Estimates from a network trained on simulations for real and hypothetical materials

amorphous 50Al2O3-27Sc2O3-23Ta2O5 (mol%) | ML-HSE06 (remark: a learned potential made the glass) | predicted gap with tail states: 5.11 eV
amorphous Si60Al24Y16 oxide | ML-r2SCAN (remark: a learned potential made the glass) | predicted gap with tail states: 4.69 eV